Throughout this document, values are a machine-learned model's estimates of what the named functional would produce, not calculations or measurements. Some random noise has been added.

Using ML-HSE06, we find that the pair binding energy (energy of the isolated neutral defects minus that of the neutral pair) for AlN with P at a site normally held by N sitting right next to Te occupying one N site is 0.27 eV.
ML-HSE06 puts the association energy (energy released on pairing, with all species neutral) for Cu substituting for Cd immediately neighbouring the H-on-Te substitution in CdTe at about 0.6 eV.
We report the ML-HSE06 neutral-pair binding energy (positive when the pair is more stable than its separate neutral parts) for interstitial C immediately neighbouring the F-on-As substitution in InGaAs2 as 1.80 eV.
If ML-HSE06 is used for one vanadium atom in place of a host Sc atom paired with the O vacancy at nearest-neighbour distance in bixbyite Sc2O3 (remark: all defects neutral), the resulting pairwise binding energy is 0.2 eV.
Going by ML-HSE06, the pair binding strength (energy by which the neutral pair lies below its separate neutral constituents) for the first-neighbour pair formed by P on the Sc sublattice and one Zr atom in an interstitial position in Sc2O3 (Ia-3) should be about 3.61 eV.
For Hf at a site normally held by Si as a nearest neighbour of Ru at an interstitial site in 4H-SiC (remark: all defects neutral), ML-HSE06 gives the defect-pair binding energy as 0.6 eV.
The predicted neutral complex binding energy for the first-neighbour pair formed by an extra C atom between lattice sites and the Li_i defect in rutile GeO2, using ML-HSE06, is about 1.4 eV.
Our ML-HSE06 estimate of the binding energy (separated minus paired, all defects neutral) for Sn substituting for W directly beside an interstitial B atom in bulk 2H-WS2 is 2.8 eV.
Density functional theory with ML-HSE06 puts the pair stabilization energy (energy saved by combining two neutral defects into a neutral complex) for Ga occupying one Mo site and an adsorbed O atom side by side in monolayer MoSe2 at about 1.5 eV.
The value we adopt for the ML-HSE06 defect-pair binding energy of the Ni_i defect and interstitial W side by side in WSe2 (P63/mmc) (remark: all defects neutral) is about 0.5 eV.
Here the neutral complex binding energy for Si2N2O containing substitutional Ca on the N site and one Hf atom in an interstitial position as nearest neighbours is given by ML-HSE06 as 3.5 eV.
